Machine-learning estimates, not calculations

{"compound": "monoclinic HfO2", "space_group": "P21/c", "system": "Nb on Hf's site next to interstitial Fe", "method": "ML-HSE06", "remark": "shallow levels aren't counted", "+1/0 level, VBM-referenced [eV]": 3.75}